Q: What does ML-r2SCAN meta-GGA give for amorphous SiO2/HfO2 with an oxide layer of 75% Ag and 25% Li (remark: a learned potential made the glass; this method failed a lab check; the HfO2 is largely crystalline)?
A: The Vth shift is -0.979 V.

Q: What does an ML model of the study of a defect (r2SCAN, against HSE06's band edges) give for Ta on Hf's site in Na3LiHf2S6 [C2/m] (remark: further charges may be stable)?
A: The formation energy of the defect with the Fermi level at mid-gap, under growth conditions that favour it is -0.02 eV.

Q: What does ML-r2SCAN meta-GGA give for the (101) facet of Be₂Ge₃O₈ [P2/m]?
A: The γ_surf is 1.08 J m⁻².

Q: What does ML-r2SCAN meta-GGA give for Mg₃WN₄ [Pmn2₁]?
A: The isotopically pure average lattice thermal conductivity at room temperature (r2SCAN, BTE) is 41 W m⁻¹ K⁻¹.

Q: What does an ML model of a learned potential give for amorphous Sb82Mg18 oxynitride with 11% N?
A: The density (d) is 4.79 g/cm^3.

Task: estimate the ML-r2SCAN, quasi-harmonic to first order result for PbCeN [P4/nmm].
Answer: r²SCAN orientation-averaged coefficient of linear thermal expansion at room temperature 16.5 ppm/°C

Task: estimate the ML-r2SCAN meta-GGA result for HfZr₅C₆ [C2/m].
Answer: rigidity modulus 178 GPa

Q: What does ML-r2SCAN with HSE06 band edges give for TaIr3 on AlN(000-1) (remark: this method failed a lab check)?
A: The electron Schottky barrier is 2.40 eV.